MgTa7Ti8S24 (110) surface (Cmmm, No. 65) | ML-RPBE | energy of adsorption of OH (GGA-RPBE): -1.35 eV
Pt5N2 (C2/c), (001) surface | ML-RPBE | E_ads(H) from RPBE: -0.48 eV
Th3P2Te (P63/mmc), (10-11) surface | an ML model of the study of adsorption in HSE06 (starting from r²SCAN+rVV10's structures) | energy of adsorption of CO from the Heyd–Scuseria–Ernzerhof (HSE06) functional: -2.12 eV
TbMnSi2 (021) surface (Cmcm, No. 63) | an ML model of the study of adsorption in HSE06 (starting from r²SCAN's structures) | adsorption energy E_ads of H at the HSE06 level: -0.50 eV
YNi5Zn7 (001) surface (Imm2, No. 44) | ML-RPBE | E_ads(S) from RPBE: -2.15 eV
DyTm2Cu2GaGe2 (010) surface (P2, No. 3) | ML-RPBE | E_ads(N) from RPBE: -0.89 eV
Ca3AgZn (P21/m), (10-1) surface | ML-DFT (r2SCAN) | adsorption energy E_ads of Cl at the r2SCAN level: -3.08 eV
CaNi2O3 (010) surface (Cc, No. 9) | ML-RPBE | energy of adsorption of H2O (GGA-RPBE): -0.77 eV
RbCuMnS2 (P-1), (10-1) surface | ML-RPBE | E_ads(H) from RPBE: 1.10 eV
Li3Rh2Ga (100) surface (Fddd, No. 70) | an ML model of the study of adsorption in HSE06 (starting from r²SCAN's structures) | adsorption energy E_ads of O at the HSE06 level: -0.82 eV
Sr15In6Cu10As5 (11-22) surface (P-6m2, No. 187) | an ML model of the study of adsorption in HSE06+D4 (starting from r²SCAN's structures) | H adsorption energy (HSE06+D4): -0.75 eV
KTiSc2Ge6N12 (21-30) surface (P-62m, No. 189) | an ML model of the study of adsorption in HSE06 (starting from r²SCAN's structures) | adsorption energy E_ads of O at the HSE06 level: 0.90 eV
MgCuP (Pnma), (210) surface | an ML model of the study of adsorption in HSE06+D4 (starting from r²SCAN+rVV10's structures) | H adsorption energy (HSE06+D4): 0.05 eV
Fe4Ni3Ge (110) surface (P4/mmm, No. 123) | ML-DFT (r2SCAN) | adsorption energy E_ads of H at the r2SCAN level: -0.74 eV
Sr3Ti (Cmcm), (010) surface | ML-RPBE | E_ads(Cl) from RPBE: -2.83 eV
ZrGa2Te3 (C2/m), (20-1) surface | an ML model of the study of adsorption in HSE06+D4 (starting from r²SCAN's structures) | HSE06-D4 adsorption energy of CO: -0.42 eV